Estimated by a model fitted to DFT

compound & symmetry & case & functional & result \\
\hline
wurtzite aluminum nitride & - & complex formed by a tantalum-for-aluminum substitution and an oxygen-for-nitrogen substitution ($\mathrm{Ta_{Al}}$–$\mathrm{O_{N}}$) & ML-hybrid DFT (HSE06) & E$_b$ (n-type limit, E$_F$ = E$_c$, energy released on pairing) 1.62 eV \\
baddeleyite (zirconia) & - & complex formed by a lithium interstitial and an arsenic-for-zirconium substitution ($\mathrm{Li_{i}}$–$\mathrm{As_{Zr}}$) & ML-hybrid DFT (HSE06) & E$_b$ ($\mathrm{As_{Zr}}^{•}$ + $\mathrm{Li_{i}}^{•}$ -> ($\mathrm{As_{Zr}}$-$\mathrm{Li_{i}}$)$^{••}$, energy released on pairing) 0.3 eV \\
wurtzite gallium nitride & P6$_3$mc, #186 & complex formed by a hydrogen interstitial and a copper interstitial ($\mathrm{H_{i}}$–$\mathrm{Cu_{i}}$) & estimated hybrid DFT (HSE06) & E$_b$ (neutral defects, energy released on pairing) 2.01 eV \\
ZB gallium arsenide & - & complex formed by a fluorine-for-arsenic substitution and a barium-for-gallium substitution ($\mathrm{F_{As}}$–$\mathrm{Ba_{Ga}}$) & ML-predicted hybrid DFT (HSE06) & E$_b$ (p-type limit, E$_F$ = E$_v$, energy released on pairing) 1.62 eV \\
4H-SiC & P63mc & Au on C's site next to Sc on Si's site & surrogate hybrid DFT (HSE06) & E$_b$ ($\mathrm{Au_{C}}$′ + $\mathrm{Sc_{Si}}$′ -> ($\mathrm{Au_{C}}$-$\mathrm{Sc_{Si}}$)′′, energy released on pairing) 0.4 eV \\
tetragonal strontium titanate & I4/mcm, #140 & complex formed by a zinc-for-strontium substitution and a molybdenum-for-titanium substitution ($\mathrm{Zn_{Sr}}$–$\mathrm{Mo_{Ti}}$) & ML-hybrid DFT (HSE06) & E$_b$ ($\mathrm{Mo_{Ti}}^{••}$ + $\mathrm{Zn_{Sr}}^{×}$ -> ($\mathrm{Mo_{Ti}}$-$\mathrm{Zn_{Sr}}$)$^{••}$, energy released on pairing) 0.21 eV \\
HfO2 & Pca21 & Sr on Hf's site next to W on Hf's site & estimated hybrid DFT (HSE06) & E$_b$ (neutral defects, energy released on pairing) 5.13 eV \\
bixbyite indium oxide & Ia$\bar{3}$, #206 & complex formed by a native oxygen interstitial and an arsenic-for-oxygen substitution ($\mathrm{O_{i}}$–$\mathrm{As_{O}}$) & ML-predicted hybrid DFT (HSE06) & E$_b$ (neutral defects, energy released on pairing) 1.74 eV \\
sapphire (alumina) & - & complex formed by an oxygen vacancy defect and a tantalum-for-aluminum substitution ($\mathrm{Vac_{O}}$–$\mathrm{Ta_{Al}}$) & ML-predicted hybrid DFT (HSE06) & E$_b$ ($\mathrm{Ta_{Al}}^{×}$ + $\mathrm{Vac_{O}}^{×}$ -> ($\mathrm{Ta_{Al}}$-$\mathrm{Vac_{O}}$)$^{×}$, energy released on pairing) 1.8 eV \\
anatase titanium dioxide & I4$_1$/amd, #141 & complex formed by a magnesium-for-titanium substitution and a lanthanum-for-titanium substitution ($\mathrm{Mg_{Ti}}$–$\mathrm{La_{Ti}}$) & ML-estimated hybrid DFT (HSE06) & E$_b$ ($\mathrm{La_{Ti}}$′ + $\mathrm{Mg_{Ti}}$′′ -> ($\mathrm{La_{Ti}}$-$\mathrm{Mg_{Ti}}$)′′′, energy released on pairing) -0.13 eV \\
c-silicon & - & complex formed by a substitutional palladium dopant and a substitutional gallium dopant ($\mathrm{Pd_{Si}}$–$\mathrm{Ga_{Si}}$) & estimated hybrid DFT (HSE06) & E$_b$ ($\mathrm{Ga_{Si}}$′ + $\mathrm{Pd_{Si}}^{••}$ -> ($\mathrm{Ga_{Si}}$-$\mathrm{Pd_{Si}}$)$^{•}$, energy released on pairing) 1.2 eV \\
cubic ceria & - & complex formed by a carbon interstitial and a rhenium-for-cerium substitution ($\mathrm{C_{i}}$–$\mathrm{Re_{Ce}}$) & estimated hybrid DFT (HSE06) & E$_b$ ($\mathrm{Re_{Ce}}^{•}$ + $\mathrm{C_{i}}^{×}$ -> ($\mathrm{Re_{Ce}}$-$\mathrm{C_{i}}$)$^{•}$, energy released on pairing) 1.93 eV \\
ordered Hf$_{0.5}$Zr$_{0.5}$O$_2$ & Pc, #7 & complex formed by a silicon-for-hafnium substitution and a silver-for-zirconium substitution ($\mathrm{Si_{Hf}}$–$\mathrm{Ag_{Zr}}$), an ordered alloy & surrogate hybrid DFT (HSE06) & E$_b$ (E$_F$ = E$_v$ + E$_g$/2, energy released on pairing) 0.76 eV \\
rocksalt magnesium oxide & - & complex formed by a titanium-for-magnesium substitution and a tellurium-for-oxygen substitution ($\mathrm{Ti_{Mg}}$–$\mathrm{Te_{O}}$) & surrogate hybrid DFT (HSE06) & E$_b$ ($\mathrm{Te_{O}}^{×}$ + $\mathrm{Ti_{Mg}}^{×}$ -> ($\mathrm{Te_{O}}$-$\mathrm{Ti_{Mg}}$)$^{×}$, energy released on pairing) 0.68 eV \\
zincblende gallium antimonide & F$\bar{4}$3m, #216 & complex formed by a tellurium-for-antimony substitution and a tin-for-gallium substitution ($\mathrm{Te_{Sb}}$–$\mathrm{Sn_{Ga}}$) & surrogate hybrid DFT (HSE06) & E$_b$ ($\mathrm{Sn_{Ga}}^{•}$ + $\mathrm{Te_{Sb}}^{•}$ -> ($\mathrm{Sn_{Ga}}$-$\mathrm{Te_{Sb}}$)$^{••}$, energy released on pairing) -0.31 eV \\
β-gallium oxide & C2/m, #12 & complex formed by a hydrogen interstitial and a titanium-for-gallium substitution ($\mathrm{H_{i}}$–$\mathrm{Ti_{Ga}}$) & estimated hybrid DFT (HSE06) & E$_b$ (Fermi level at the host's own trapped hole's level, energy released on pairing) -0.39 eV \\
diamond-cubic germanium & - & complex formed by a substitutional titanium dopant and a substitutional bismuth dopant ($\mathrm{Ti_{Ge}}$–$\mathrm{Bi_{Ge}}$) & ML-estimated hybrid DFT (HSE06) & E$_b$ (n-type limit, E$_F$ = E$_c$, energy released on pairing) 0.14 eV \\
alpha-quartz SiO2 & P3221 & As on O's site next to Li on Si's site & ML-hybrid DFT (HSE06) & E$_b$ ($\mathrm{As_{O}}$′ + $\mathrm{Li_{Si}}$′′′ -> ($\mathrm{As_{O}}$-$\mathrm{Li_{Si}}$)′′′′, energy released on pairing) -1.19 eV \\
sinoite (disilicon dinitride oxide) & - & complex formed by an iron interstitial and a silicon vacancy defect ($\mathrm{Fe_{i}}$–$\mathrm{Vac_{Si}}$) & ML-predicted hybrid DFT (HSE06) & E$_b$ ($\mathrm{Vac_{Si}}$′′ + $\mathrm{Fe_{i}}^{•}$ -> ($\mathrm{Vac_{Si}}$-$\mathrm{Fe_{i}}$)′, energy released on pairing) 4.59 eV \\